Q: What does ML-DFT-r2SCAN give for orthorhombic PrCrB$_{4}$ (space group Pbam, #55) (remark: without LO-TO splitting)?
A: The highest phonon wavenumber at q = 0 (without LO–TO splitting) is 872 cm⁻¹.

Q: What does ML-PBE0 give for CrRhF6 (space group P312)?
A: The predicted band gap is 4.60 eV.

Task: estimate the ML-DFT-HSE06 result for cubic AgIrO$_{3}$ (space group Im$\bar{3}$m, #229).
Answer: predicted band gap 0.00 eV

Q: What does ML-r2SCAN with HSE06 band edges give for the As self-interstitial (As$_{\mathrm{i}}$) in orthorhombic zinc germanium arsenide (ZnGeAs$_{2}$) (space group Pna2$_{1}$, #33) (remark: further charges may be stable)?
A: The (-1/0) thermodynamic transition level above the valence band edge is 0.74 eV.

Task: estimate the ML-r2SCAN+rVV10 result for amorphous 77.4TiO$_{2}$-10.7Nb$_{2}$O$_{5}$-8.3Sc$_{2}$O$_{3}$-3.6ZrO$_{2}$ (mol%) (remark: a learned potential made the glass).
Answer: E$_{form}$ -3.29 eV/atom

Q: What does ML-r2SCAN+rVV10 give for PrBiS3 (space group P2/c)?
A: The shear elastic modulus is 26.2 GPa.

Task: estimate the ML-r2SCAN+rVV10 with HSE06 band edges result for H at an interstitial site (H$_{\mathrm{i}}$) in orthorhombic GaSCl (space group Pnnm, #58) (optimal growth conditions for forming the defect) (remark: further charges may be stable).
Answer: defect formation energy at mid-gap 1.49 eV

Q: What does ML-r2SCAN+rVV10 give for Li4In7AlGe4As4 (space group P3m1)?
A: The incompressibility is 54 GPa.

Q: What does ML-DFT-r2SCAN give for orthorhombic BeGa$_{2}$O$_{4}$ (space group Pmma, #51) (remark: without LO-TO splitting)?
A: The highest phonon wavenumber at q = 0 (without LO–TO splitting) is 905 cm⁻¹.

Task: estimate the ML-HSE06 + SOC result for Si0.8125Ge0.1875/Si0.71875Ge0.28125 on Si0.5Ge0.5(001) (remark: this method failed a lab check).
Answer: band offset CBM(second layer) − CBM(first layer) 0.09 eV

Task: estimate the ML-DFT-r2SCAN result for cubic Mg$_{6}$ScS$_{8}$ (space group Fm$\bar{3}$m, #225).
Answer: heat of formation -1.61 eV/atom

Task: estimate the ML-DFT-HSE06 result for Nb on the Hf site (NbHf) in monoclinic Hf$_{3}$S$_{3}$N$_{2}$ (space group Cm, #8) (remark: further charges may be stable).
Answer: (-1/0) thermodynamic transition level above the valence band edge 2.29 eV

Task: estimate the ML-DFT-r2SCAN result for an amorphous SiO$_{2}$/HfO$_{2}$ stack with an oxide layer whose cations are 75% molybdenum and 25% thallium (remark: a learned potential made the glass; this method failed a lab check; the HfO2 is largely crystalline).
Answer: V$_{t}$ shift -0.574 V

Q: What does ML-DFT-HSE06 give for monoclinic Tl$_{2}$MgF$_{8}$ (space group C2/m, #12)?
A: The predicted band gap is 4.24 eV.

Q: What does ML-DFT-r2SCAN give for an amorphous SiO$_{2}$/HfO$_{2}$ stack with an oxide layer whose cations are 75% uranium and 25% scandium (remark: a learned potential made the glass; this method failed a lab check; the HfO2 is largely crystalline)?
A: The V$_{t}$ shift is -0.176 V.

Q: What does ML-DFT-r2SCAN give for triclinic Sc$_{2}$Cr$_{14}$Fe$_{7}$GeO$_{32}$ (space group P1, #1) (temperature: 300)?
A: The r2SCAN-BTE orientationally averaged lattice thermal conductivity at 300 K in the isotopically pure limit is 9.9 W/(m·K).

Q: What does ML-r2SCAN+rVV10 give for SiSeF₈ (space group No. 164)?
A: The incompressibility is 26.5 GPa.

Task: estimate the ML-HSE06 + SOC result for a GaAsSb (Sb content 6.25%)/In$_{0.25}$Al$_{0.4375}$Ga$_{0.3125}$As$_{0.5}$P$_{0.5}$ heterostructure, (110) orientation, at the in-plane lattice constant of AlP$_{0.375}$Sb$_{0.625}$ (remark: this method failed a lab check).
Answer: band offset VBM(first layer) − VBM(second layer) 0.46 eV

Q: What does ML-DFT-r2SCAN give for amorphous Si$_{0.72}$Zr$_{0.28}$O$_{0.687}$N$_{0.875}$ (remark: a learned potential made the glass)?
A: The static relative permittivity ε$_{r}$ is 11.4.

Q: What does ML-DFT-r2SCAN give for an orthorhombic CoRuSiP(010) slab (space group Pmn2$_{1}$, #31)?
A: The work function φ is 4.90 eV.

Task: estimate the ML-DFT-r2SCAN result for V4As3 on SiGe(110).
Answer: areal energy density of the interface 1.15 J/m2

Task: estimate the ML-DFT-PBEsol result for NaZr2NS2 (space group P-3m1).
Answer: shear elastic modulus 62 GPa

Q: What does ML-DFT-r2SCAN give for tetragonal Co$_{5}$B$_{16}$ (space group I4/mmm, #139)?
A: The predicted band gap is 0.00 eV.

Q: What does ML-DFT-r2SCAN give for amorphous Co82Ta12P6 (remark: a learned potential made the glass)?
A: The E$_{form}$ is 0.01 eV/atom.

Q: What does ML-DFT-HSE06 give for the (22-1) surface of KBC2O6 (space group C2) (from the bulk band edges)?
A: The ionization potential is 8.30 eV.

Q: What does ML-DFT-r2SCAN give for Ba2Zn4H3F9 (space group Cmmm) (at 300 K)?
A: The isotopically pure lattice thermal conductivity is 1.77 W/(m·K).

Q: What does ML-r2SCAN, quasi-harmonic to first order give for Sr2NiC2 (space group P-3m1)?
A: The mean linear thermal expansion coefficient at 300 K from r2SCAN is 10.4 ppm/°C.

Q: What does ML-DFT-r2SCAN give for a rhombohedral Dy$_{8}$Zn$_{4}$GeIr$_{7}$(01$\bar{1}$2) slab (space group R3m, #160)?
A: The surface energy γ is 1.39 J/m2.

Q: What does ML-HSE06 + SOC give for an In$_{0.3125}$Ga$_{0.6875}$As$_{0.1875}$Sb$_{0.8125}$/In$_{0.5}$Ga$_{0.5}$As$_{0.75}$Sb$_{0.25}$ heterostructure, (001) orientation, at the in-plane lattice constant of InP (remark: this method failed a lab check)?
A: The band offset CBM(second layer) − CBM(first layer) is -0.46 eV.

Task: estimate the ML-r2SCAN+rVV10 result for amorphous 62SiO$_{2}$-31ZnO-4.8Li$_{2}$O-2.1B$_{2}$O$_{3}$ (mol%) (remark: a learned potential made the glass).
Answer: modulus of elasticity in tension 64 GPa

Task: estimate the ML-DFT-r2SCAN result for a monoclinic KGd$_{2}$AgO$_{4}$(102) slab (space group P2$_{1}$, #4).
Answer: surface energy γ 0.74 J/m2

Q: What does ML-HSE06 + SOC give for AlAs0.5Sb0.5/Al0.75Ga0.25As on AlP(001) (remark: this method failed a lab check)?
A: The band offset CBM(second layer) − CBM(first layer) is 0.30 eV.